Values estimated by a neural network for possibly hypothetical materials (not simulated directly).

Crystal & Symmetry & System & Theory & Remark & Result \\
\hline
Zn7CaO8 & P3m1 & substitutional N impurity at the O site & ML-HSE06 & further charges may be stable & transition level above valence band (+1/0) 0.46 eV \\
NiMg14SrO16 & Pmmm & - & ML-r2SCAN+U & - & estimated band gap 3.44 eV \\
Ti9O2As4 & C2/m & - & ML-r2SCAN & - & energy of formation -1.39 eV/atom \\
Mg2NiTa2O8 & C2/m & - & ML-r2SCAN & - & electronic permittivity 4.03 \\